an ML model of the study of adsorption in HSE06+D4 (starting from r²SCAN's structures) gives the CaIrAl4Si2 (110) surface in P4/mmm a H* adsorption energy ΔE_ads (hybrid DFT, HSE06+D4) of -0.58 eV.